These calculated values have been blurred a little, so none is exact

At the approximate HSE06 level, yttrium on the hafnium site next to nitrogen on the oxygen site in polar orthorhombic HfO2 [Pca2_1] shows a binding energy of the complex (isolated defects minus complex) for N_O[3+] + Y_Hf[-] ⇌ (N_O–Y_Hf)[2+] of 0.79 eV.

According to approximate HSE06, antimony on a lattice site next to phosphorus on a lattice site in Ge has a binding energy of the complex (isolated defects minus complex) for P_Ge[+] + Sb_Ge[+] + 2 e⁻ ⇌ (P_Ge–Sb_Ge)[0] of 0.22 eV.

At the approximate HSE06 level, interstitial nitrogen next to interstitial hydrogen in Si shows a binding energy of the complex (isolated defects minus complex) for H_i[+] + N_i[-] ⇌ (H_i–N_i)[0] of 2.58 eV.

According to approximate HSE06, yttrium on the hafnium site next to titanium on the hafnium site in ordered Hf0.5Zr0.5O2 [Pc] (an ordered alloy) (remark: the host may rearrange around Ti_Hf–Y_Hf(+1)) has a binding energy of the complex (isolated defects minus complex) for Ti_Hf[+] + Y_Hf[0] ⇌ (Ti_Hf–Y_Hf)[+] of 0.66 eV.

At the approximate HSE06 level, Ga on Al's site next to Zn on Al's site in wurtzite AlN [P63mc] shows a binding energy of the complex (isolated defects minus complex) for Ga_Al[0] + Zn_Al[+] ⇌ (Ga_Al–Zn_Al)[+] of -0.06 eV.

According to approximate HSE06, boron on the gallium site next to aluminum on the gallium site in GaN has a binding energy of the complex (isolated defects minus complex) for E_F at the VBM of -0.22 eV.

According to approximate HSE06, magnesium on the aluminum site next to gallium on the aluminum site in theta-Al2O3 has a binding energy of the complex (isolated defects minus complex) for Ga_Al[0] + Mg_Al[-] ⇌ (Ga_Al–Mg_Al)[-] of 0.56 eV.

At the approximate HSE06 level, a molybdenum-site vacancy next to nitrogen on the sulfur site in 2H-MoS2 [P6_3/mmc] (remark: the host may rearrange around N_S–v_Mo(-3); N_S–v_Mo(-3) may not be converged; N_S–v_Mo can rearrange into a lower defect) shows a binding energy of the complex (isolated defects minus complex) for N_S[-] + V_Mo[2-] ⇌ (N_S–V_Mo)[3-] of -0.33 eV.

At the approximate HSE06 level, an yttrium-site vacancy next to silicon on the yttrium site in cubic O3Y2 [Ia-3] (remark: the host may rearrange around Si_Y–v_Y(0)) shows a binding energy of the complex (isolated defects minus complex) for neutral defects of 4.07 eV.

According to approximate HSE06, zirconium on the silicon site next to tin on the silicon site in α-quartz O2Si has a binding energy of the complex (isolated defects minus complex) for neutral defects of -0.3 eV.

According to approximate HSE06, interstitial hydrogen next to tin on the indium site in InP has a binding energy of the complex (isolated defects minus complex) for E_F at midgap of -0.31 eV.

At the approximate HSE06 level, silicon on the lanthanum site next to hafnium on the lanthanum site in hexagonal La2O3 [P-3m1] (remark: the host may rearrange around Hf_La–Si_La(+5)) shows a binding energy of the complex (isolated defects minus complex) for Hf_La[+] + Si_La[+] + 3 h⁺ ⇌ (Hf_La–Si_La)[5+] of 1.11 eV.

According to approximate HSE06, a nitrogen-site vacancy next to sulfur on the nitrogen site in c-BN (remark: S_N–v_N can rearrange into a lower defect; v_N can rearrange into a lower defect) has a binding energy of the complex (isolated defects minus complex) for S_N[+] + V_N[+] ⇌ (S_N–V_N)[2+] of -0.65 eV.

At the approximate HSE06 level, Nb on Sn's site next to Zn on Sn's site in rutile SnO2 [P42/mnm] shows a binding energy of the complex (isolated defects minus complex) for E_F at midgap of 1.48 eV.

According to approximate HSE06, Ca on Zr's site next to Ga on Zr's site in monoclinic ZrO2 [P21/c] (remark: the host may rearrange around Ca_Zr–Ga_Zr(-1); the host may rearrange around Ca_Zr(0)) has a binding energy of the complex (isolated defects minus complex) for Ca_Zr[0] + Ga_Zr[-] ⇌ (Ca_Zr–Ga_Zr)[-] of 0.84 eV.

According to approximate HSE06, interstitial hydrogen next to a lanthanum-site vacancy in rhombohedral perovskite AlLaO3 (remark: the host may rearrange around v_La–H_i(+1)) has a binding energy of the complex (isolated defects minus complex) for V_La[0] + H_i[+] ⇌ (V_La–H_i)[+] of 1.5 eV.

At the approximate HSE06 level, magnesium on the gallium site next to chlorine on the oxygen site in monoclinic Ga2O3 shows a binding energy of the complex (isolated defects minus complex) for E_F at the CBM of 0.52 eV.

According to approximate HSE06, beryllium on a lattice site next to beryllium on a lattice site in cubic diamond (C) has a binding energy of the complex (isolated defects minus complex) for Be_C[-] + Be_C[-] ⇌ (Be_C–Be_C)[2-] of 2.66 eV.

At the approximate HSE06 level, yttrium on the germanium site next to phosphorus on the germanium site in quartz-type GeO2 (remark: the host may rearrange around P_Ge–Y_Ge(+2); Y_Ge can rearrange into a lower defect; the host may rearrange around Y_Ge(+2); a lower state of Y_Ge(+2) may be missing) shows a binding energy of the complex (isolated defects minus complex) for Fermi level at the host's own trapped hole's level of -0.36 eV.

According to approximate HSE06, tellurium on the arsenic site next to magnesium on the gallium site in AsGa has a binding energy of the complex (isolated defects minus complex) for E_F at the CBM of 0.61 eV.

At the approximate HSE06 level, interstitial fluorine next to silicon on the indium site in c-In2O3 (remark: Si_In–F_i(0) is lower with its parts further apart; Si_In–F_i can rearrange into a lower defect; F_i can rearrange into a lower defect) shows a binding energy of the complex (isolated defects minus complex) for Si_In[+] + F_i[-] ⇌ (Si_In–F_i)[0] of 0.47 eV.

According to approximate HSE06, an oxygen-site vacancy next to gallium on the magnesium site in MgO has a binding energy of the complex (isolated defects minus complex) for Ga_Mg[+] + V_O[2+] ⇌ (Ga_Mg–V_O)[3+] of -0.73 eV.

At the approximate HSE06 level, interstitial hydrogen next to sodium on the copper site in cuprite Cu2O shows a binding energy of the complex (isolated defects minus complex) for Na_Cu[0] + H_i[+] ⇌ (Na_Cu–H_i)[+] of 0.46 eV.

At the approximate HSE06 level, oxygen on the carbon site next to boron on the carbon site in 4H-CSi shows a binding energy of the complex (isolated defects minus complex) for B_C[-] + O_C[0] ⇌ (B_C–O_C)[-] of 0.35 eV.